Calculated results with some random noise added

{"compound": "wurtzite GaN", "system": "Fe on Ga's site next to Si on Ga's site", "method": "approximate HSE06", "defect-pair binding energy for Fe_Ga(-1) + Si_Ga(+1) → Fe_Ga–Si_Ga(0) [eV]": 0.62}
{"compound": "monoclinic HfO2", "system": "N interstitial beside a Nb atom occupying a Hf site", "method": "approximate HSE06", "remark": "Nb_Hf–N_i(-2) can rearrange into a lower defect; Nb_Hf–N_i can rearrange into a lower defect", "transition level above valence band (0/-2) [eV]": 3.2}